At the ML-HSE06 with spin–orbit coupling level, the interface of ZnS0.4375Se0.5625 with ZnS0.6875Se0.3125, pseudomorphic on Si0.25Ge0.75(001) (remark: this method failed a lab check) shows an Ec(ZnS0.6875Se0.3125) - Ec(ZnS0.4375Se0.5625) of 0.04 eV.

According to ML-HSE06 with spin–orbit coupling, the interface of In0.0625Ga0.9375As with InP0.9375Sb0.0625, pseudomorphic on GaP0.5Sb0.5(001) (remark: this method failed a lab check) has an Ec(InP0.9375Sb0.0625) - Ec(In0.0625Ga0.9375As) of 0.00 eV.

At the ML-HSE06 with spin–orbit coupling level, GaAs0.6875P0.3125/AlAs0.5625P0.4375 on GaP(110) (remark: this method failed a lab check) shows an Ec(AlAs0.5625P0.4375) - Ec(GaAs0.6875P0.3125) of -0.49 eV.

According to ML-HSE06 with spin–orbit coupling, GaAs0.5625P0.4375/AlAs0.6875P0.3125 on GaAs(110) (remark: this method failed a lab check) has an Ec(AlAs0.6875P0.3125) - Ec(GaAs0.5625P0.4375) of -0.15 eV.

According to ML-HSE06 with spin–orbit coupling, the interface of ZnS0.75Te0.25 with Al0.5625Ga0.4375As0.75P0.25, pseudomorphic on GaAs(001) (remark: this method failed a lab check) has an Ec(Al0.5625Ga0.4375As0.75P0.25) - Ec(ZnS0.75Te0.25) of 0.17 eV.

At the ML-HSE06 with spin–orbit coupling level, In0.3125Ga0.6875Sb/In0.75Al0.25P on GaSb(001) (remark: this method failed a lab check) shows an Ec(In0.75Al0.25P) - Ec(In0.3125Ga0.6875Sb) of -0.08 eV.

At the ML-HSE06 with spin–orbit coupling level, Al0.9375Ga0.0625Sb/In0.5625Al0.4375As0.5Sb0.5 on GaSb(001) (remark: this method failed a lab check) shows an Ec(In0.5625Al0.4375As0.5Sb0.5) - Ec(Al0.9375Ga0.0625Sb) of -0.60 eV.

According to ML-HSE06 with spin–orbit coupling, Hg0.5Mg0.5Te/AlAs0.125Sb0.875 on CdTe(001) (remark: this method failed a lab check) has an Ec(AlAs0.125Sb0.875) - Ec(Hg0.5Mg0.5Te) of 0.39 eV.

According to ML-HSE06 with spin–orbit coupling, AlAs0.25Sb0.75/GaSb on AlSb(001) (remark: this method failed a lab check) has an Ec(GaSb) - Ec(AlAs0.25Sb0.75) of -0.32 eV.

At the ML-HSE06 with spin–orbit coupling level, the interface of AlP0.4375Sb0.5625 with Ge0.90625Sn0.09375, pseudomorphic on GaAs(110) (remark: this method failed a lab check) shows an Ec(Ge0.90625Sn0.09375) - Ec(AlP0.4375Sb0.5625) of 0.16 eV.

At the ML-HSE06 with spin–orbit coupling level, the interface of GaAs0.5P0.5 with In0.5625Ga0.4375P, pseudomorphic on In0.1875Al0.8125P(001) (remark: this method failed a lab check) shows an Ec(In0.5625Ga0.4375P) - Ec(GaAs0.5P0.5) of -0.20 eV.

According to ML-HSE06 with spin–orbit coupling, the interface of Si0.75Ge0.25 with Si0.71875Ge0.28125, pseudomorphic on Si(110) (remark: this method failed a lab check) has an Ec(Si0.71875Ge0.28125) - Ec(Si0.75Ge0.25) of 0.01 eV.

At the ML-HSE06 with spin–orbit coupling level, the interface of In0.5625Ga0.4375As with Si0.0625Ge0.90625Sn0.03125, pseudomorphic on GaP(110) (remark: this method failed a lab check) shows an Ec(Si0.0625Ge0.90625Sn0.03125) - Ec(In0.5625Ga0.4375As) of 0.20 eV.

According to ML-HSE06 with spin–orbit coupling, the interface of In0.625Ga0.375As with In0.8125Ga0.1875As0.875Sb0.125, pseudomorphic on GaP(001) (remark: this method failed a lab check) has an Ec(In0.8125Ga0.1875As0.875Sb0.125) - Ec(In0.625Ga0.375As) of -0.19 eV.

According to ML-HSE06 with spin–orbit coupling, the interface of GaAs0.8125P0.1875 with Zn0.875Mg0.125Se, pseudomorphic on AlAs(001) (remark: this method failed a lab check) has an Ec(Zn0.875Mg0.125Se) - Ec(GaAs0.8125P0.1875) of 0.03 eV.

At the ML-HSE06 with spin–orbit coupling level, InAs/GaAs0.125P0.875 on InP(001) (remark: this method failed a lab check) shows an Ec(GaAs0.125P0.875) - Ec(InAs) of 0.52 eV.

At the ML-HSE06 with spin–orbit coupling level, In0.5Al0.5As0.6875P0.3125/In0.25Ga0.75As0.25Sb0.75 on InP(110) (remark: this method failed a lab check) shows an Ec(In0.25Ga0.75As0.25Sb0.75) - Ec(In0.5Al0.5As0.6875P0.3125) of -0.02 eV.

At the ML-HSE06 with spin–orbit coupling level, the interface of InAs0.9375Sb0.0625 with In0.5625Al0.4375As0.5Sb0.5, pseudomorphic on GaAs(001) (remark: this method failed a lab check) shows an Ec(In0.5625Al0.4375As0.5Sb0.5) - Ec(InAs0.9375Sb0.0625) of 0.66 eV.

According to ML-HSE06 with spin–orbit coupling, In0.25Ga0.75Sb/In0.375Ga0.625As0.4375Sb0.5625 on InAs(110) (remark: this method failed a lab check) has an Ec(In0.375Ga0.625As0.4375Sb0.5625) - Ec(In0.25Ga0.75Sb) of -0.47 eV.

According to ML-HSE06 with spin–orbit coupling, Cd0.875Mg0.125Se/InAs0.125P0.875 on InP(001) (remark: this method failed a lab check) has an Ec(InAs0.125P0.875) - Ec(Cd0.875Mg0.125Se) of 0.14 eV.

At the ML-HSE06 with spin–orbit coupling level, the interface of InAs0.5P0.5 with Al0.4375Ga0.5625As0.25Sb0.75, pseudomorphic on GaSb(001) (remark: this method failed a lab check) shows an Ec(Al0.4375Ga0.5625As0.25Sb0.75) - Ec(InAs0.5P0.5) of 0.82 eV.

At the ML-HSE06 with spin–orbit coupling level, the interface of ZnSe with Zn0.375Cd0.0625Mg0.5625S0.75Se0.125Te0.125, pseudomorphic on AlAs0.0625P0.9375(110) (remark: this method failed a lab check) shows an Ec(Zn0.375Cd0.0625Mg0.5625S0.75Se0.125Te0.125) - Ec(ZnSe) of 0.03 eV.

According to ML-HSE06 with spin–orbit coupling, the interface of In0.3125Ga0.6875P with In0.625Al0.3125Ga0.0625P, pseudomorphic on GaAs(001) (remark: this method failed a lab check) has an Ec(In0.625Al0.3125Ga0.0625P) - Ec(In0.3125Ga0.6875P) of 0.04 eV.

According to ML-HSE06 with spin–orbit coupling, the interface of In0.1875Ga0.8125Sb with In0.0625Al0.9375Sb, pseudomorphic on InP(001) (remark: this method failed a lab check) has an Ec(In0.0625Al0.9375Sb) - Ec(In0.1875Ga0.8125Sb) of 0.07 eV.

According to ML-HSE06 with spin–orbit coupling, the interface of Al0.0625Ga0.9375As0.8125Sb0.1875 with Ge, pseudomorphic on GaAs(001) (remark: this method failed a lab check) has an Ec(Ge) - Ec(Al0.0625Ga0.9375As0.8125Sb0.1875) of -0.03 eV.

At the ML-HSE06 with spin–orbit coupling level, the interface of InAs0.75P0.25 with InAs0.375P0.625, pseudomorphic on InP(001) (remark: this method failed a lab check) shows an Ec(InAs0.375P0.625) - Ec(InAs0.75P0.25) of 0.17 eV.

At the ML-HSE06 with spin–orbit coupling level, the interface of Mg0.125Zn0.875O with Al0.625Ga0.375N, pseudomorphic on AlN(0001) (remark: this method failed a lab check) shows an Ec(Al0.625Ga0.375N) - Ec(Mg0.125Zn0.875O) of 1.05 eV.

At the ML-HSE06 with spin–orbit coupling level, the interface of In0.3125Al0.0625Ga0.625As with Si0.21875Ge0.6875Sn0.09375, pseudomorphic on Ge0.9375Sn0.0625(001) (remark: this method failed a lab check) shows an Ec(Si0.21875Ge0.6875Sn0.09375) - Ec(In0.3125Al0.0625Ga0.625As) of 0.27 eV.

According to ML-HSE06 with spin–orbit coupling, the interface of ZnS0.125Te0.875 with GaAs0.0625Sb0.9375, pseudomorphic on InP(001) (remark: this method failed a lab check) has an Ec(GaAs0.0625Sb0.9375) - Ec(ZnS0.125Te0.875) of -0.36 eV.

According to ML-HSE06 with spin–orbit coupling, the interface of In0.375Ga0.625As with In0.25Al0.75As0.75P0.25, pseudomorphic on GaAs(001) (remark: this method failed a lab check) has an Ec(In0.25Al0.75As0.75P0.25) - Ec(In0.375Ga0.625As) of 0.49 eV.

At the ML-HSE06 with spin–orbit coupling level, the interface of Al0.6875Ga0.3125P with Al0.9375Ga0.0625As0.3125P0.6875, pseudomorphic on In0.0625Al0.9375P(001) (remark: this method failed a lab check) shows an Ec(Al0.9375Ga0.0625As0.3125P0.6875) - Ec(Al0.6875Ga0.3125P) of -0.08 eV.

According to ML-HSE06 with spin–orbit coupling, the interface of Al0.9375Ga0.0625Sb with InAs, pseudomorphic on In0.1875Ga0.8125Sb(110) (remark: this method failed a lab check) has an Ec(InAs) - Ec(Al0.9375Ga0.0625Sb) of -1.56 eV.